Machine-learning estimates for real and hypothetical materials.

- (112)-oriented MnNiAl4 surface (space group I41/amd): ML-r2SCAN workfunction 4.34 eV
- (11-1)-oriented LaYZn8Ga8Co surface (space group Cm): ML-r2SCAN workfunction 4.04 eV
- Mo3GeB4 (space group P-6m2), (10-12) surface: ML-r2SCAN workfunction 4.43 eV
- (0001)-oriented Y2Zr3Sc4 surface (space group P63/mcm): ML-r2SCAN workfunction 3.43 eV
- (112)-oriented Li2ThAu4 surface (space group I4/mmm): ML-r2SCAN workfunction 3.49 eV
- (110)-oriented GaPd3O4 surface (space group Pm-3n): ML-PBEsol workfunction 5.13 eV
- (100)-oriented Sc2Cu3Au surface (space group P4mm): ML-r2SCAN workfunction 3.69 eV
- Ca6Ag2S (space group P21/c), (110) surface: ML-r²SCAN+rVV10 workfunction 2.85 eV